formula & method & remark & density ρ [g/cm^3] \\
\hline
melt-quenched amorphous GeAsTe (atomic ratio Ge:As:Te = 24:15:61) & ML-r²SCAN+rVV10 & a learned potential made the glass & 5.32 \\